Machine-learning estimates, not calculations

Formula; Theory; Separation work [J/m2]
cubic SrO(100) covered by triclinic HfZrO4(101) [baddeleyite (-101)]; ML-predicted r2SCAN+rVV10; 1
tetragonal Cu2CdGeSe4(001) covered by trigonal CaCd2P2(10-11); ML-predicted r2SCAN+rVV10; 0.69